Surrogate-model predictions

1. ScN(100) covered by CuAu(001): estimated r2SCAN+rVV10 (remark: this method failed a lab check: work of separation) work of separation 2.2 J/m²
2. BaCu$_{4}$S$_{3}$(010) covered by Ta$_{6}$S(001): estimated r2SCAN+rVV10 (remark: this method failed a lab check: work of separation) work of separation 2.18 J/m²